README: all listed values are machine-learned estimates of what the stated method would give and should not be cited as calculations or measurements. Some random noise has been added.

For the V_S–Na_i pair in 2H-moly disulfide, ML-predicted DFT-HSE06 gives the E_bind (neutral defects, > 0 is attractive) as 1.62 eV.
Within the ML-predicted DFT-HSE06 approximation, the binding energy (positive if they attract) (between neutral defects) for sodium incorporated on the titanium sublattice next to gold at an interstitial site in rutile titanium dioxide (P4_2/mnm) takes the value about 2.5 eV.
Note on C on As's site next to Se on As's site in zinc-blende AlAs (F-43m): association energy for neutral defects (> 0 is attractive) with ML-predicted DFT-HSE06 is 2.08 eV.
System: an extra lithium atom on the monolayer and an extra fluorine atom on the monolayer on neighbouring sites in MoSe₂ monolayer; functional: ML-predicted DFT-HSE06; binding energy (cost of moving the two defects far apart, all species neutral): 3.1 eV.
Next is As on the N site paired with interstitial S in h-BN, where ML-predicted DFT-HSE06 puts the binding energy (positive = bound) for neutral pair from neutral constituents at 2.7 eV.
Entry for the molybdenum–fluorine complex (Mo$_\text{i}$–F$_\text{i}$) in ceria (cerium dioxide): ML-predicted DFT-HSE06 binding energy (positive if they attract) (between neutral defects) = 2.5 eV.
ML-predicted DFT-HSE06 E_bind for neutral pair from neutral constituents (positive = bound) for Mg_B-Mo_i in cubic boron arsenide: about 2.7 eV.
The binding energy (positive if they attract) (between neutral defects) that ML-predicted DFT-HSE06 assigns to C on O's site next to Hf on Ti's site in anatase TiO2 (I41/amd) is about -0.4 eV.
The ML-predicted DFT-HSE06 prediction for the association energy (energy released on pairing, with all species neutral) of sulfur at a site normally held by Se paired with one lithium atom in place of a host W atom at nearest-neighbour distance in WSe₂ monolayer is 0.9 eV.
